Estimates for ideal, clean interfaces

Formula; Method; Interfacial work of separation [J/m2]
YbSi2(11-21) (P6/mmm)/LaTe(100) (Fm-3m); ML-predicted r2SCAN+rVV10; 1.5